Surrogate-model predictions

formula  space group  system  method  remark  result
tin oxide (SnO2)  P4_2/mnm  interstitial W (W_i) diffusion, rutile, net charge +4  ML-r²SCAN  -  migration barrier 1.52 eV
cuprite (Cu2O)  -  Ta_Cu–Nb_Cu center  surrogate HSE  -  binding energy of the complex (> 0 is attractive) for neutral pair from neutral constituents 0.08 eV
monoclinic ZrO2  P21/c  Mn on Zr's site next to Sc on Zr's site  ML-predicted HSE  -  binding energy of the complex (> 0 is attractive) for Mn_Zr^{-2} + Sc_Zr^{-1} -> (Mn_Zr–Sc_Zr)^{-3} -0.33 eV
monoclinic HfO2  -  V_Hf–Ba_Hf center  estimated HSE  -  binding energy of the complex (> 0 is attractive) for Ba_Hf^{-2} + V_Hf^{-2} -> (Ba_Hf–V_Hf)^{-4} 1.51 eV
zircon-type HfSiO4  -  Nb_Si–Nb_Hf center  surrogate HSE  -  binding energy of the complex (> 0 is attractive) for neutral pair from neutral constituents 0.82 eV
SiC  F-43m  S–vacancy pair moving on the Si sublattice, 3C, doubly positive  ML-predicted r²SCAN  -  migration barrier 6.18 eV
In2O3  Ia-3  Ge migration by the interstitial mechanism, bixbyite, charge +4  ML-predicted HSE  -  migration barrier 1.58 eV
HfZrO4  Pc  As on Hf's site next to Fe on Zr's site, an ordered alloy  ML-HSE  -  binding energy of the complex (> 0 is attractive) for As_Hf^{-3} + Fe_Zr^{-3} -> (As_Hf–Fe_Zr)^{-6} -0.73 eV
wurtzite GaN  -  N_i–Sn_Ga center  ML-estimated HSE  -  binding energy of the complex (> 0 is attractive) for EF at midgap -0.53 eV
zinc telluride (ZnTe)  F-43m  K_i–Cl_Te center  ML-HSE  shallow levels aren't counted  (+2/0) transition level above the valence band 1.4 eV
wurtzite AlN  -  Si_N–Be_Al center  estimated HSE  shallow levels aren't counted  (0/-1) acceptor level above the valence band 2.91 eV
cubic diamond (C)  -  V_C–Ge_C center  ML-HSE  shallow levels aren't counted  (0/-1) acceptor level above the valence band 1.85 eV